{"formula": "CsNaVF6", "sg": "C2", "xc": "ML-r2SCAN+U+rVV10", "hole effective mass [m_e]": 32.4}
{"formula": "Ba₃MgSb₂O₉", "sg": "P3̄m1, No. 164", "xc": "ML-r2SCAN", "hole effective mass [m_e]": 2.41}
{"formula": "AuSb(PO₄)₂", "sg": "C2/m, No. 12", "xc": "ML-r2SCAN", "hole effective mass [m_e]": 11.2}
{"formula": "ZrFe₅O₂F₁₃", "sg": "P1̄, No. 2", "xc": "ML-r2SCAN+U+rVV10", "hole effective mass [m_e]": 30.9}
{"formula": "Ba₉Zn₂(N₃)N₉", "sg": "P1̄, No. 2", "xc": "ML-r2SCAN", "hole effective mass [m_e]": 3.6}
{"formula": "BaYAgTeSe2", "sg": "Cmcm", "xc": "ML-r2SCAN+rVV10", "hole effective mass [m_e]": 0.51}
{"formula": "Li₂BAlTe₄", "sg": "I4̄, No. 82", "xc": "ML-r2SCAN+rVV10", "hole effective mass [m_e]": 0.58}
{"formula": "C₉H₁₇CoN₆", "sg": "P1̄, No. 2", "xc": "ML-r2SCAN+rVV10", "hole effective mass [m_e]": 9.5}